compound; symmetry; method; least unscreened plasma energy over polarisations [eV]
Y3Zr3RhPt2; P-62m, no. 189; ML-r²SCAN; 2.18
BaLaPd2Al4; Amm2; ML-r²SCAN; 3.04
LaAl3Ni8; R3m; ML-r²SCAN; 2.48
Ni2FeSi; Fm-3m, no. 225; ML-r²SCAN; 4.90
CaScCo4P4; P4/mmm, no. 123; ML-r²SCAN; 3.63
Zr2AlZn2Pt2Au14; P4mm, no. 99; ML-r²SCAN; 3.36
La9Ti2Al18Cu6Pd12; Pmmm, no. 47; ML-r²SCAN; 1.73
Fe7CoIr24; I4/mmm, no. 139; ML-r²SCAN; 3.23
SrLa2Bi2As; Pnna; ML-r²SCAN+rVV10; 1.41
Be3Zn3In4BiSe; P4/mmm, no. 123; ML-r²SCAN; 3.76
Cu5Zr; C2/m, no. 12; ML-r²SCAN; 4.24
In6SnBi2; Amm2; ML-r²SCAN+rVV10; 4.33
Fe2WAl; Fm-3m; ML-r²SCAN; 3.43
Ca2Pd3Ga2; C2/m; ML-r²SCAN; 3.25
ScZr2Te4; C2/m, no. 12; ML-r²SCAN+rVV10; 1.59
Mo12Ca3Si; Pmmm, no. 47; ML-r²SCAN; 2.17